Estimates only: a machine-learned model predicted what each named method would give, and no value below is a calculation or measurement. Some random noise has been added.

Entry for an extra Hf atom between lattice sites at the interface between Pt (fcc) and Ge(001) (remark: an idealized interface): ML-estimated r2SCAN minimum segregation energy (interface minus semiconductor interior, at the most favourable site) = -3.0 eV.
Applied to an overlayer of Pd(111) on Pt-ended PtCoO2(0001) (delafossite structure) with Cl at a coverage of 1/4 ML at the buried interface (remark: this method has passed no lab check, and failed one on pairs that react), ML-estimated r2SCAN+rVV10 gives the work of separation (relaxed, with the impurity staying on whichever surface gives the lower energy) as 2.05 J/m2.
When a complex of the S-on-As substitution and Si substituting for As at nearest-neighbour separation in GaAs (F-43m) is treated with ML-estimated HSE06, the neutral binding energy (referenced to the two isolated neutral defects, positive if pairing is favoured) is 1.4 eV.
Turning to one vanadium atom in an interstitial position bound to a vacancy whose nearest neighbours include two S in germanium, the ML-estimated HSE06 incremental binding energy (separate cluster and interstitial minus the combined complex, all neutral) amounts to 2.64 eV.
With exchange and correlation described by ML-estimated HSE06, the capture energy (drop in energy on adding one neutral interstitial to the neutral cluster) for germanium containing an interstitial S atom attached to a complex of one vacancy and two Se on adjoining lattice sites is 2.85 eV.
The pair stabilization energy (energy saved by combining two neutral defects into a neutral complex) obtained with ML-estimated HSE06 for a single Au atom replacing Mo with the Al adatom as its nearest neighbour in monolayer MoSe2 is about 3.4 eV.
For a system consisting of one Fe atom in an interstitial position trapped by a dopant-vacancy complex of composition Be2V in germanium, the ML-estimated HSE06 interstitial binding energy (relative to the existing neutral cluster and a distant neutral interstitial, positive if bound) is 2.5 eV.
Q: What is the ML-estimated HSE06 complex binding energy (sum of the two neutral formation energies minus that of the neutral pair) for the Bi-on-Ge substitution in the first coordination shell of a single Mg atom replacing Ge in germanium? A: about 2.18 eV.
For Al2O3 (R-3c) with an extra Zr atom between lattice sites sitting right next to an extra Zn atom between lattice sites, ML-estimated HSE06 gives the neutral-pair binding energy (positive when the pair is more stable than its separate neutral parts) as 0.0 eV.
Within the ML-estimated HSE06 approximation, the binding energy (separated minus paired, all defects neutral) for one N atom in an interstitial position with Se substituting for O as its nearest neighbour in θ-Al2O3 takes the value about 0.0 eV.
For the pair binding energy for the nearest-neighbour configuration of an interstitial Co atom and O at a site normally held by As in InGaAs2 (remark: all defects neutral), the ML-estimated HSE06 value is about 1.01 eV.
For interstitial Hf at the interface of Hf3Si2 on Si(111) (remark: an idealized interface), ML-estimated r2SCAN gives the best-site segregation energy (interface minus semiconductor interior) as -2.2 eV.
